Surrogate-model predictions

We ran ML-estimated HSE06 on a Mo atom occupying a Ga site next to Zn on the Ga site in beta-Ga2O3 (C2/m) and found that its binding energy, neutral complex from neutral partners is 2.68 eV.
When sulfur on the nitrogen site next to substitutional tellurium on the oxygen sublattice in Si2N2O (Cmc21) is calculated with ML-estimated HSE06, the binding energy associated with S_N(-1) + Te_O(0) → S_N–Te_O(-1) is 0.71 eV.
When a Fe_Al substitution paired with phosphorus in place of one aluminum atom in alpha-Al2O3 (R-3c) is calculated with surrogate HSE06, the binding energy for all-neutral constituents is 1.36 eV.
When Sr in place of one Mo atom next to W at a Mo site in bulk 2H-MoS2 is calculated with ML-estimated HSE06, the binding energy of the pair in charge state -1 is 0.11 eV.
When a nearest-neighbor pair of interstitial fluorine and calcium replacing an indium atom in bixbyite In2O3 (Ia-3) is calculated with ML-predicted HSE06, the binding energy (positive if they attract) (Fermi level at the conduction band's bottom) is -0.02 eV.
When B on Zr's site next to Mn on Zr's site in Hf0.5Zr0.5O2 in hafnia's polar orthorhombic form, with Hf and Zr in alternate (001) planes is calculated with ML-estimated HSE06, the binding energy (positive if they attract) (Fermi level at the conduction band's bottom) is -0.49 eV.
We ran ML-estimated HSE06 on Sn occupying one C site as a nearest neighbour of Zn occupying one C site in diamond and found that its binding energy of the +1 complex is 3.68 eV.
When a complex of substitutional Nb on the Si sublattice and interstitial C in beta-Si3N4 is calculated with ML-predicted HSE06, the energy lowering upon pairing, Nb_Si(+1) + C_i(+1) → Nb_Si–C_i(+2) is -0.11 eV.
We ran surrogate HSE06 on the nearest-neighbour pair of interstitial H and Ti substituting for Ga in zinc-blende GaAs (F-43m) and found that its neutral binding energy is 1.22 eV.
When a complex of B on the Zr site and Sc replacing a Zr atom in baddeleyite (ZrO2) is calculated with estimated HSE06, the neutral binding energy is 1.06 eV.
We ran ML-estimated HSE06 on a single P atom replacing Ge in the first coordination shell of interstitial Cr in zinc-blende SiGe (F-43m) (an ordered alloy) and found that its binding energy of the complex formed via P_Ge(+1) + Cr_i(+1) → P_Ge–Cr_i(+2) is -0.24 eV.
When the Cl_N-Si_B pair in h-BN (P63/mmc) is calculated with surrogate HSE06, the charge-neutral pair binding energy is 2.2 eV.